To the reader: each result here is what a machine-learned model estimates the named functional would give, not a calculation or measurement. Some random noise has been added.

The surrogate DFT-r2SCAN prediction for the separation energy per unit area (after relaxation, impurity kept on the side that minimizes the energy) of the thallium(0001)/Al-terminated aluminum diboride (0001) junction incorporating Mn at an areal density of 11.5 nm^-2 (remark: not checked against measurements) is 2.1 J m⁻².
Next is tungsten(110) on scandium oxide (110) with O at 7.3 atoms per nm² between them (remark: this method failed a lab check: a work of adhesion's change between two substrates), where surrogate r2SCAN+rVV10 puts the work of separation after relaxation at 1.7 J m⁻².
Applied to nickel(001) in contact with lithium tantalate (11-20) across an interface containing F at an areal density of 13.5 nm^-2 (remark: this method failed a lab check: a work of adhesion's change between two substrates), surrogate r2SCAN+rVV10 gives the relaxed adhesion energy (work per area to split the interface, minimized over which surface keeps the impurity) as about 1.3 J m⁻².
For reference, the surrogate DFT-r2SCAN work of separation for the indium(101)/strontium oxide (001) interface with C at 12.6 atoms per nm² (remark: not checked against measurements) is about 0.3 J m⁻².
Applied to the ruthenium aluminide (110)/Re-terminated rhenium diboride (0001) interface after the addition of 5.9e14 P atoms per square centimetre (remark: this method has passed no lab check, and failed one on pairs that react), surrogate r2SCAN+rVV10 gives the work of separation (relaxed separated slabs minus the joined interface, per unit area, with the impurity on its preferred side) as 2.9 J m⁻².
Method: surrogate DFT-r2SCAN; property: relaxed work of separation (cost per unit area of detaching the film, with the impurity on the more favourable face); structure: an overlayer of antimony(0001) on Sr-terminated strontium molybdate(IV) (001) with 9.6e14 B atoms per square centimetre at the buried interface (remark: not checked against measurements); value: about 0.6 J m⁻².
For the work of separation (relaxed separated slabs minus the joined interface, per unit area, with the impurity on its preferred side) of rhodium(001) on scandium oxide (110) with Cl impurities at 7.3e14 cm⁻² between them (remark: this method failed a lab check: a work of adhesion's change between two substrates), surrogate r2SCAN+rVV10 yields 0.66 J m⁻².
The table lists the surrogate DFT-r2SCAN work of separation (relaxed separated slabs minus the joined interface, per unit area, with the impurity on its preferred side) for an interface holding 9.3e14 atoms/cm² of H between lanthanum(111) and hafnium carbide (001) (remark: not checked against measurements) as 1.9 J m⁻².
The table lists the surrogate r2SCAN+rVV10 relaxed adhesion energy (work per area to split the interface, minimized over which surface keeps the impurity) for the rhenium(0001)-on-Hf-terminated strontium hafnate (010) interface carrying H at a coverage of 0.80 ML (remark: this method failed a lab check: a work of adhesion's change between two substrates) as 0.5 J m⁻².
Entry for rhodium silicide (001) coated with tungsten(110), with 3.4 atoms of Ti per square nanometre at the boundary (remark: not checked against measurements): surrogate DFT-r2SCAN interfacial work of separation (both surfaces relaxed, impurity retained by the one that binds it more strongly) = about 3.82 J m⁻².
When the nickel(111)/tin dioxide (100) interface with Cl impurities at 4.1e14 cm⁻² (remark: not checked against measurements) is treated with surrogate DFT-r2SCAN, the work of separation is 0.4 J m⁻².
According to surrogate DFT-r2SCAN, the impurity-modified work of separation for platinum(111) on dinickel boride (101) with S at a dose of 4.2e14 cm^-2 trapped beneath the film (remark: not checked against measurements) equals about 1.4 J m⁻².
We report the surrogate DFT-r2SCAN relaxed separation work (lower of the values for leaving the impurity on the film or on the substrate) for the copper(111)/hafnium silicate (100) interface with 6.4e14 N atoms per square centimetre (remark: not checked against measurements) as about 0.07 J m⁻².
For the bismuth(0001)/nickel monosilicide (011) junction incorporating 7.6e14 atoms/cm² of F (remark: not checked against measurements), we find the surrogate DFT-r2SCAN relaxed interfacial work of separation to be 0.24 J m⁻².
Surrogate r2SCAN+rVV10 | the interface between calcium(111) and N-terminated ditantalum nitride (11-21) containing N impurities at 1.3e15 cm⁻² (remark: this method has passed no lab check, and failed one on pairs that react) | relaxed work of separation (cost per unit area of detaching the film, with the impurity on the more favourable face) | about 1.12 J m⁻²
As for a film of copper(111) on Sr-terminated strontium zirconate (101) with 3/4 ML of F at the interface (remark: not checked against measurements), the relaxed work of separation (cost per unit area of detaching the film, with the impurity on the more favourable face) with surrogate DFT-r2SCAN comes out at 1.4 J m⁻².
[surrogate DFT-r2SCAN] The relaxed work of adhesion for gold(111) on vanadium carbide (001) with C at a dose of 9.3e14 cm^-2 trapped beneath the film (remark: not checked against measurements) is 0.68 J m⁻².
Note that the surrogate r2SCAN+rVV10 work of adhesion (energy per area to part the interface into relaxed surfaces, leaving the impurity where the energy is lower) for antimony(0001)/lanthanum oxybromide (001) with 2.9 atoms of Mn per square nanometre between film and substrate (remark: this method failed a lab check: a work of adhesion's change between two substrates) is 0.4 J m⁻².
